Learned estimates of DFT results for possibly hypothetical materials

[ML-r2SCAN] Zr2MnRu in Fm-3m: lowest plasmon frequency = 12.7 eV
[ML-r2SCAN] LaAg3In2 in P6/mmm: lowest plasmon frequency = 10.1 eV
[ML-r2SCAN] AgAuZn5 in P4/mmm: lowest plasmon frequency = 10.7 eV
[ML-r2SCAN] Si2AuN in Cmcm: lowest plasmon frequency = 15.0 eV